Estimates for ideal, clean interfaces

Calculations on Pm-3m TmTl(110) on P63/mmc Ta2AlC(0001) with estimated r2SCAN+rVV10 yield a work of separation of 3.17 J/m².
With estimated r2SCAN+rVV10, we obtain for BaNbO3(100) with an IrO2(110) overlayer a work of separation of 3.27 J/m².
With estimated r2SCAN+rVV10, we obtain for KMgH3(110) with a NbRu(111) overlayer (remark: this method failed a lab check: work of separation) a work of separation of 2.19 J/m².
Calculations on ThO2(110) with an AlGaAs2(112) [zincblende (110)] overlayer with estimated r2SCAN+rVV10 yield a work of separation of 1.44 J/m².
With estimated r2SCAN+rVV10, we obtain for MnS(100) with a Pd3B(001) overlayer (remark: this method failed a lab check: work of separation) a work of separation of 1.36 J/m².
Calculations on Ag2BaSnS4(001) with a Sr2GeSe4(100) overlayer with estimated r2SCAN+rVV10 yield a work of separation of 0.43 J/m².
With estimated r2SCAN+rVV10, we obtain for InGaAs2(001) [zincblende (100)] with a LaCuOS(001) overlayer a work of separation of 1.46 J/m².
With estimated r2SCAN+rVV10, we obtain for SrAgP(10-10) with a HfRu(110) overlayer (remark: this method failed a lab check: work of separation) a work of separation of 1.72 J/m².
With estimated r2SCAN+rVV10, we obtain for SnSe2(0001) with a TmIn3(111) overlayer (remark: this method failed a lab check: work of separation) a work of separation of 1.14 J/m².
With estimated r2SCAN+rVV10, we obtain for Li(110) in contact with Ta2O5(110) (B-type pentoxide type) (remark: this method failed a lab check: a work of adhesion's change between two substrates) a work of separation of 2.15 J/m².
With estimated r2SCAN+rVV10, we obtain for Cmce Ga(001) on F-43m AlP(110) (remark: this method failed a lab check: work of separation) a work of separation of 0.92 J/m².
With estimated r2SCAN+rVV10, we obtain for P-3m1 MgCl2(0001) on R-3 BaSnF6(11-20) a work of separation of 0.19 J/m².